| compound | space group | method | result |
|---|---|---|---|
| C₁₄H₁₅ClN₄O | P1̄, No. 2 | ML-r2SCAN | r²SCAN energy gap without spin-orbit interaction 3.18 eV |
| Ti₂Ni₂Sn | P4/mbm, No. 127 | ML-r2SCAN | bulk modulus (K) 158 GPa |